# Estimates from a network trained on simulations for real and hypothetical materials (not calculations)

According to ML-HSE06 + spin-orbit coupling, MgSe0.875Te0.125/In0.0625Al0.6875Ga0.25P on GaSb(001) (remark: this method failed a lab check) has a VBM of the first layer relative to the second layer of -1.08 eV.

According to ML-HSE06 + spin-orbit coupling, the GaP₀.₃₇₅As₀.₆₂₅/Al₀.₀₆₂₅Ga₀.₉₃₇₅As₀.₄₃₇₅P₀.₅₆₂₅ heterojunction, coherently strained to (001)-oriented GaAs₀.₃₇₅P₀.₆₂₅ (remark: this method failed a lab check) has a VBM of the first layer relative to the second layer of 0.17 eV.